Provenance: each value below was estimated by a machine-learned model emulating the named method, and none was calculated or measured. Some random noise has been added.

Our ML-HSE06 estimate of the neutral-state binding energy for a vacant Mo site directly beside arsenic substituting for Mo in ML MoTe2 is 0.55 eV.
When an interface holding 1.1e15 magnesium atoms per square centimetre between RuAl(110) and ζ-Fe2N-structured Mo2C(111) (remark: not checked against measurements) is treated with ML-r2SCAN, the work of separation after relaxation is 2.3 J m⁻².
The ML-HSE06 prediction for the binding energy (positive if they attract) (between neutral defects) of indium substituting for germanium complexed with the germanium vacancy in zinc-blende Si0.5Ge0.5 (ordered alloy structure) is about 1.39 eV.
If you need the bulk-to-interface segregation energy for the LaGe/Si(111) heterointerface hosting boron at an interstitial site (remark: an idealized interface), ML-r2SCAN gives -2.9 eV.
For Mo(110) on Ti-terminated aluminium diboride-structured TiB2(0001) with 1.1e15 atoms/cm² of boron between them (remark: this method has passed no lab check, and failed one on pairs that react), the relaxed work of separation expected from ML-r2SCAN+rVV10 is 5.8 J m⁻².
Applied to the In(101)/Al2O3(100) (β-gallia type) interface with 0.21 ML of chlorine (remark: this method failed a lab check: a work of adhesion's change between two substrates), ML-r2SCAN+rVV10 gives the film-substrate work of separation (including relaxation, with the impurity remaining on the surface where it is more stable) as 0.29 J m⁻².
The ML-r2SCAN data give the work of separation after relaxation for an interface holding titanium at a coverage of 3/4 ML between Nb(110) and niobium monoxide-structured NbO(110) (remark: not checked against measurements) as 3.72 J m⁻².
Modelling a complex of zinc on the gallium site and cadmium on the gallium site in GaN with ML-HSE06, one finds that the pairing energy for neutral defects (> 0 is attractive) is 0.8 eV.
The short answer is that the ML-HSE06 binding energy for neutral defects (> 0 is attractive) for Cr on Ge's site next to interstitial Co in zinc-blende SiGe (F-43m, an ordered alloy) is 1.82 eV.
Property: binding energy (positive if they attract) (between neutral defects); system: the chromium interstitial adjacent to chromium incorporated on the gallium sublattice in InGaZnO4 (P2/m, ordered alloy); ML-HSE06 value: 1.4 eV.
Entry for a Hf–In defect pair (Hf(Ge)–In(Si)) in zinc blende GeSi (an ordered alloy): ML-HSE06 pairing energy (neutral defects, energy released on pairing) = about -0.1 eV.
When the V_C-Fe_Si associate in 3C-carborundum is treated with ML-HSE06, the binding energy E_b (positive if bound) for neutral pair from neutral constituents is 3.0 eV.
When VSi2 (CrSi2 type) on SiGe(001) with one oxygen atom in an interstitial position at the interface (remark: an idealized interface) is treated with ML-r2SCAN, the solute segregation energy (energy with the dopant at its preferred interface site less that with it in the semiconductor) is -0.92 eV.
For the complex binding energy (energy cost of separating the pair) for neutral pair from neutral constituents of a pair made of a P atom occupying an O lattice site and a Pt interstitial in magnesium monoxide, ML-HSE06 yields about 4.8 eV.
Checked the ML-r2SCAN+rVV10 film-substrate work of separation (including relaxation, with the impurity remaining on the surface where it is more stable) for a layer of Pt(111) on a substrate of lithium niobate-structured LiNbO3(11-20) with 6.1e14 atoms/cm² of hydrogen sandwiched between them (remark: this method failed a lab check: a work of adhesion's change between two substrates) and got 0.9 J m⁻².
